1. rhombohedral As2PSb (No. 160): ML-r2SCAN+rVV10 estimated band gap 0.0 eV
2. tetragonal Cl5NbOTl2 (No. 107): ML-r2SCAN+rVV10 estimated band gap 2.0 eV